Surrogate-model predictions

At the estimated r2SCAN+rVV10 level, a film of antifluorite Ir2P (100) on full-Heusler Co2FeAl (100) shows a work per unit area to separate the interface into two free surfaces of 6.25 J m⁻².
According to estimated r2SCAN+rVV10, P6322 Ni3N(0001) on Fd-3m Ge(110) (remark: this method failed a lab check: work of separation) has a work per unit area to separate the interface into two free surfaces of 3.3 J m⁻².